# Machine-learning estimates for real and hypothetical materials

ML-r2SCAN run on LaRh6Co4 (P-3m1) finished: −ε1/ε2 at 633 nm = 0.37
ML-r2SCAN with HSE06 band edges run on DyPSe4 (I41/acd), point defect F_Se, at the chemical potential limit most favorable to the defect (remark: further charges may be stable) finished: charge-state 0 formation energy (EF at the VB maximum) = 1.62 eV
ML-r2SCAN run on thulium digermanate (P41212) (remark: 4f levels left out) finished: estimated smallest direct gap = 4.57 eV
ML-r2SCAN run on Ca2Pd6Ge3 (P-62m) finished: lowest of the three principal unscreened plasma energies = 3.31 eV
ML-r2SCAN run on Sc5TaC6 (C2/m) finished: reflectivity at 650 nm = 44.6 %
ML-r2SCAN run on YPdZnSi2 (I-4m2) finished: magnetic moment per atom = 0.000 μ_B/atom
ML-r2SCAN run on CaSrAu2Zn (I-4m2) finished: elastic constant C33 = 75 GPa
ML-r2SCAN+rVV10 run on tetragonal CdZnTe2 (100) [zincblende (110)] on monoclinic TaON (11-1) finished: interface dipole potential step ΔV = 0.04 eV